# Approximate values from a learned model for possibly hypothetical materials (not first-principles results)

Calculations on the (0001) Sc6Bi surface (P-31m) with ML-r²SCAN yield an E_vac − EF of 3.56 eV.

Calculations on the (11-21) ScZrIrGa surface (P-3) with ML-r²SCAN yield an E_vac − EF of 3.75 eV.

With ML-r²SCAN, we obtain for the (331) TiPt5 surface (Cmmm) an E_vac − EF of 5.06 eV.

Calculations on the (110) Sc3ZrP3 surface (P2_13) with ML-r²SCAN yield an E_vac − EF of 3.56 eV.

With ML-r²SCAN, we obtain for the (113) SrDy3Cr2Co7Ni3 surface (P4mm) an E_vac − EF of 3.45 eV.

Calculations on the (110) surface of TiTa4C4 (I4/m) with ML-r²SCAN yield an E_vac − EF of 3.11 eV.

With ML-r²SCAN, we obtain for the (118) surface of Zn2Mn (I4/mmm) an E_vac − EF of 4.10 eV.

Calculations on the (120) FeNiB2 surface (Pmn2_1) with ML-r²SCAN yield an E_vac − EF of 5.06 eV.

Calculations on the (101) Rh3Zn2Al4 surface (I4/mmm) with ML-r²SCAN yield an E_vac − EF of 4.36 eV.

With ML-r²SCAN, we obtain for the (212) RhIn2 surface (P4/mmm) an E_vac − EF of 4.25 eV.

With ML-r²SCAN, we obtain for the (112) MoGaAl surface (I4_1/amd) an E_vac − EF of 4.42 eV.

With ML-r²SCAN, we obtain for the (120) Ag5Au4Sb surface (P-1) an E_vac − EF of 4.68 eV.

Calculations on the (101) SrPt2Ge2 surface (I4/mmm) with ML-r²SCAN yield an E_vac − EF of 3.15 eV.

With ML-r²SCAN, we obtain for the (11-21) YRh3Si2 surface (P6/mmm) an E_vac − EF of 4.45 eV.

With ML-r²SCAN, we obtain for the (0001) TiPtAl surface (P6_3/mmc) an E_vac − EF of 3.61 eV.

Calculations on the (10-11) InSn6Se8 surface (R-3) with ML-r2SCAN+rVV10 yield an E_vac − EF of 5.00 eV.

Calculations on the (210) Ti2CrSi2 surface (P4/mbm) with ML-r²SCAN yield an E_vac − EF of 4.38 eV.

Calculations on the (211) surface of TaPd (P4/mmm) with ML-r²SCAN yield an E_vac − EF of 4.27 eV.

Calculations on the (0001) Sc2Ga surface (P-3m1) with ML-r2SCAN+rVV10 yield an E_vac − EF of 3.01 eV.

With ML-r²SCAN, we obtain for the (01-12) Hf2Re3Ir surface (R-3m) an E_vac − EF of 4.26 eV.

Calculations on the (10-1) HfPd2Au4 surface (C2/m) with ML-r²SCAN yield an E_vac − EF of 4.76 eV.

With ML-r²SCAN, we obtain for the (20-25) surface of Y2RuCu3 (R-3m) an E_vac − EF of 3.22 eV.

With ML-r²SCAN, we obtain for the (001) BaPd2As2 surface (I4/mmm) an E_vac − EF of 1.57 eV.

With ML-r²SCAN, we obtain for the (10-12) surface of BaNiCuSi (P-3m1) an E_vac − EF of 2.91 eV.

Calculations on the (01-13) surface of Cu2Zn2Ga (P-3m1) with ML-r²SCAN yield an E_vac − EF of 4.53 eV.

Calculations on the (001) surface of Ti5P6 (Cmmm) with ML-r²SCAN yield an E_vac − EF of 4.76 eV.

Calculations on the (21-34) K7RbNd2SBr4 surface (R-3m) with ML-r²SCAN yield an E_vac − EF of 2.05 eV.

Calculations on the (100) CaY4 surface (C2/m) with ML-r²SCAN yield an E_vac − EF of 2.84 eV.

Calculations on the (100) surface of Ba2La2YMg3 (Cmcm) with ML-r²SCAN yield an E_vac − EF of 2.73 eV.

Calculations on the (10-1) surface of Ta4Fe2Ag2Te13 (Pm) with ML-r2SCAN+rVV10 yield an E_vac − EF of 4.86 eV.

Calculations on the (113) Sn2RhPdIn2 surface (P-4m2) with ML-r²SCAN yield an E_vac − EF of 4.39 eV.

With ML-r²SCAN, we obtain for the (02-21) La2Mg12In7 surface (P-3) an E_vac − EF of 3.74 eV.